Ga₂ScLa (P4/mmm); ML-r2SCAN; plasma energy ħω_p 4.0 eV
InAuPdLa (I4̄3m); ML-r2SCAN; plasma energy ħω_p 4.3 eV
IrNb (Pmma); ML-r2SCAN; plasma energy ħω_p 5.9 eV
Sc3Ti6GaCu7Si3 (P2/m); ML-r2SCAN; plasma energy ħω_p 2.0 eV